{"compound": "monoclinic Sr5Si2N6", "space_group": "C2/c", "system": "interstitial nitrogen", "method": "ML-hybrid DFT (HSE06)", "remark": "further charges may be stable", "ε(0/+) − Ev [eV]": 0.78}
{"compound": "BaLiScSe3", "space_group": "Cc", "system": "Ba on Li's site", "method": "ML-r²SCAN+rVV10 with HSE06 band edges", "remark": "further charges may be stable", "ε(0/+) − Ev [eV]": 2.07}
{"compound": "cubic AlP", "space_group": "F-43m", "system": "silicon atom occupying an aluminum lattice site", "method": "ML-hybrid DFT (HSE06)", "remark": "further charges may be stable", "ε(0/+) − Ev [eV]": 2.26}
{"compound": "NaErS2", "space_group": "R-3m", "system": "interstitial S", "method": "ML-hybrid DFT (HSE06)", "remark": "further charges may be stable; 4f levels left out", "ε(0/+) − Ev [eV]": 0.46}
{"compound": "Sr3WN4", "space_group": "Pmn21", "system": "S on N's site", "method": "ML-r²SCAN with HSE06 band edges", "remark": "further charges may be stable", "ε(0/+) − Ev [eV]": 2.41}
{"compound": "rhombohedral ordered Hf0.75Zr0.25S2", "space_group": "R-3m", "system": "interstitial hydrogen", "method": "ML-r²SCAN+rVV10 with HSE06 band edges", "remark": "further charges may be stable", "ε(0/+) − Ev [eV]": 1.66}
{"compound": "cubic ordered Cd0.75Zn0.25Se", "space_group": "P-43m", "system": "lithium atom occupying a zinc lattice site", "method": "ML-hybrid DFT (HSE06)", "remark": "further charges may be stable", "ε(0/+) − Ev [eV]": 0.02}
{"compound": "trigonal Mg2Al2Se5", "space_group": "P-3m1", "system": "germanium atom occupying a magnesium lattice site", "method": "ML-r²SCAN+rVV10 with HSE06 band edges", "remark": "further charges may be stable", "ε(0/+) − Ev [eV]": 0.82}
{"compound": "Sn3O4", "space_group": "P21/c", "system": "N on O's site", "method": "ML-r²SCAN+rVV10 with HSE06 band edges", "remark": "further charges may be stable", "ε(0/+) − Ev [eV]": 0.16}
{"compound": "tetragonal ScAsO4", "space_group": "I41/amd", "system": "sulfur atom occupying an arsenic lattice site", "method": "ML-DD-RSH-CAM", "remark": "further charges may be stable", "ε(0/+) − Ev [eV]": 5.89}
{"compound": "MgCd3Te4", "space_group": "I-42m", "system": "Hf on Cd's site", "method": "ML-hybrid DFT (HSE06)", "remark": "further charges may be stable", "ε(0/+) − Ev [eV]": 1.74}
{"compound": "monoclinic LaY7O12", "space_group": "C2/c", "system": "zirconium atom occupying an yttrium lattice site", "method": "ML-r²SCAN with HSE06 band edges", "remark": "further charges may be stable", "ε(0/+) − Ev [eV]": 4.87}
{"compound": "orthorhombic Be2SbN3", "space_group": "Cmc21", "system": "aluminum atom occupying a beryllium lattice site", "method": "ML-r²SCAN with HSE06 band edges", "remark": "further charges may be stable", "ε(0/+) − Ev [eV]": 3.23}
{"compound": "K2GeO2S", "space_group": "C2/m", "system": "F on O's site", "method": "ML-hybrid DFT (HSE06)", "remark": "further charges may be stable", "ε(0/+) − Ev [eV]": 2.63}
{"compound": "cubic BiCrS", "space_group": "P213", "system": "vacant bismuth site", "method": "ML-r²SCAN with HSE06 band edges", "remark": "further charges may be stable", "ε(0/+) − Ev [eV]": 0.43}
{"compound": "orthorhombic perovskite CaHfS3", "system": "fluorine atom occupying a sulfur lattice site", "method": "ML-hybrid DFT (HSE06)", "remark": "further charges may be stable", "ε(0/+) − Ev [eV]": 2.39}
{"compound": "orthorhombic AgNb3O8", "space_group": "Ibam", "system": "strontium atom occupying a silver lattice site", "method": "ML-hybrid DFT (HSE06)", "remark": "further charges may be stable", "ε(0/+) − Ev [eV]": 2.94}
{"compound": "GaAlTiO5", "space_group": "Amm2", "system": "O vacancy", "method": "ML-DD-RSH-CAM", "remark": "further charges may be stable", "ε(0/+) − Ev [eV]": 5.09}
{"compound": "orthorhombic BaSb2S4", "space_group": "Cmcm", "system": "antimony-on-sulfur antisite defect", "method": "ML-r²SCAN+rVV10 with HSE06 band edges", "remark": "further charges may be stable", "ε(0/+) − Ev [eV]": 0.34}
{"compound": "monoclinic CsThReN4", "space_group": "P21/m", "system": "vacant nitrogen site", "method": "ML-hybrid DFT (HSE06)", "remark": "further charges may be stable", "ε(0/+) − Ev [eV]": 2.77}
{"compound": "orthorhombic P4ON6", "space_group": "Pnnm", "system": "chlorine atom occupying an oxygen lattice site", "method": "ML-r²SCAN with HSE06 band edges", "remark": "further charges may be stable", "ε(0/+) − Ev [eV]": 2.75}
{"compound": "cubic HfSn2O4", "space_group": "Fd-3m", "system": "tin-on-hafnium antisite defect", "method": "ML-DD-RSH-CAM", "remark": "further charges may be stable", "ε(0/+) − Ev [eV]": 0.65}
{"compound": "monoclinic C17H16BrNO", "space_group": "P21", "system": "vacant bromine site", "method": "ML-r²SCAN+rVV10 with HSE06 band edges", "remark": "further charges may be stable", "ε(0/+) − Ev [eV]": 1.22}
{"compound": "trigonal BaMg5Bi4", "space_group": "P-3m1", "system": "sulfur atom occupying a bismuth lattice site", "method": "ML-hybrid DFT (HSE06)", "remark": "further charges may be stable", "ε(0/+) − Ev [eV]": 0.51}
{"compound": "hexagonal Er3CuSnS7", "space_group": "P63", "system": "vanadium atom occupying a tin lattice site", "method": "ML-DD-RSH-CAM", "remark": "further charges may be stable; 4f levels left out", "ε(0/+) − Ev [eV]": 0.34}
{"compound": "hexagonal ordered Sr0.5Ca0.5P", "space_group": "P-62m", "system": "selenium atom occupying a phosphorus lattice site", "method": "ML-DD-RSH-CAM", "remark": "further charges may be stable", "ε(0/+) − Ev [eV]": 0.32}
{"compound": "tetragonal BiVO4", "space_group": "I41/a", "system": "cerium atom occupying a bismuth lattice site", "method": "ML-r²SCAN with HSE06 band edges", "remark": "further charges may be stable", "ε(0/+) − Ev [eV]": 1.74}
{"compound": "triclinic C16H9MnO6", "space_group": "P-1", "system": "vacant oxygen site", "method": "ML-DD-RSH-CAM", "remark": "further charges may be stable", "ε(0/+) − Ev [eV]": 2.01}
{"compound": "KNa3Mg2Zn2P4", "space_group": "Ibam", "system": "V on Mg's site", "method": "ML-hybrid DFT (HSE06)", "remark": "further charges may be stable", "ε(0/+) − Ev [eV]": 0.93}
{"compound": "orthorhombic Sr3As4", "space_group": "Fdd2", "system": "carbon atom occupying an arsenic lattice site", "method": "ML-hybrid DFT (HSE06)", "remark": "further charges may be stable", "ε(0/+) − Ev [eV]": 0.64}
{"compound": "RbHgAuSnTe4", "space_group": "C2", "system": "Te vacancy", "method": "ML-r²SCAN with HSE06 band edges", "remark": "further charges may be stable", "ε(0/+) − Ev [eV]": 0.18}
{"compound": "rhombohedral RbGdO2", "space_group": "R-3m", "system": "carbon atom occupying an oxygen lattice site", "method": "ML-hybrid DFT (HSE06)", "remark": "further charges may be stable", "ε(0/+) − Ev [eV]": 2.55}